Estimates, from a fitted model

For each compound: ML-estimated cell parameter a [Angstrom]; ML-estimated highest phonon frequency [cm⁻¹]
Ce0.39Nd0.61B6 (Pm-3m), 4.481 1275
NaGa0.01Zn12.99 (Fm-3c), 11.56 249
SrEuSP (P4/nmm), 4.533 287
AgSbF5 (P4/n), 8.40 568
Ba3SrOs2O9 (P63/mmc), 6.068 808
Ti5Ge3Ir (P63/mcm), 7.95 366
Zr3Pd3Sb4 (I-43d), 9.23 243
RbDyF4 (P31), 7.21 442
Sr2Mn2Fe2As4O (I4/mmm), 4.037 385
EuIn7Au3 (R-3c), 9.42 166
Ge0.81CoSb0.9P0.1 (F-43m), 6.83 340
Li3HoBi2 (P-3m1), 4.650 305
NaAuS2 (P4/mbm), 6.38 366
Mn3SnAl (Pm-3m), 4.786 332
SrTe2As2 (I4/mmm), 5.263 205
Cd0.82Zn0.18Te (F-43m), 6.50 171
Cu3Ge0.21Sb0.79Se4 (I-42m), 5.835 236
Nb9Co0.02As7Pd0.98 (P-6), 9.88 313
Mn2CoAl0.95Ga0.05 (F-43m), 6.134 335
Nd2NiSn2Ru (I-42d), 8.24 222
FeGe6Ir (Im-3), 7.15 280
Ni2.76Fe0.24N0.98O0.05 (Pm-3m), 5.159 603
DyP2C2 (P4/mbm), 5.931 1513
YbFe2Ga3 (P6/mmm), 6.57 278